Surrogate-model predictions for real and hypothetical materials (not simulated directly)

PdSi deposited on H-terminated diamond (111) by ML-r²SCAN -> interface energy E_int 0.24 J m⁻²
Na2Os2RhAu2Br17 in #15, neutral Br vacancy defect (Vac_Br), Br-rich by ML-r2SCAN+rVV10 -> formation enthalpy 1.41 eV
InV13N(001) in #129 by ML-r²SCAN -> E_vac − EF 4.03 eV
Zn (0001) bonded to fluorite-structured ThO2 (111) by ML-r2SCAN+rVV10 with HSE06 band edges -> electron barrier height 2.39 eV
Lu3ScO6 in #148 by ML-r²SCAN -> K0 167 GPa
Cu (001) bonded to fluorite-structured CaF2 (111) by ML-r2SCAN+rVV10 with HSE06 band edges -> electron barrier height 3.70 eV
a-Al0.2Sb0.05Te0.52Se0.23 by an ML model of a learned potential -> ρ_mass 4.97 g cm⁻³
CaWSi2(001) in #62 by ML-r2SCAN+rVV10 -> surface formation energy 1.52 J m⁻²
Cr (110) bonded to β-NaFeO2-structured MgSiN2 (010) by ML-r2SCAN+rVV10 (remark: this method failed a lab check) -> work of separation W_sep 2.58 J m⁻²
Sr2La8PbSi5O26 in #2 by ML-r²SCAN -> E_f -3.37 eV atom⁻¹
NpTaO5 in R-3 by ML-r²SCAN -> K0 102 GPa
monolayer PdSe2 on Cu(111) by ML-r2SCAN+rVV10 with HSE06 band edges (remark: this method failed a lab check) -> electron barrier height 0.91 eV
ZrH deposited on diamond (001) by ML-r²SCAN -> interface energy E_int 2.62 J m⁻²
Co3InSnSe2 in #166, Se vacancy defect (Vac_Se), in the growth that favours it most by ML-r2SCAN with HSE06 band edges (remark: further charges may be stable) -> defect formation energy E^f for a mid-gap Fermi level 2.02 eV
Sb2S3 (100) (Pnma) deposited on LiC (011) (Immm) by ML-r2SCAN+rVV10 with HSE06 band edges -> valence band lineup (film measured from the substrate) 0.92 eV
Gd2Ni4CuB4 in #69 by ML-r²SCAN -> electron-phonon resistivity at 300 K 50 μΩ cm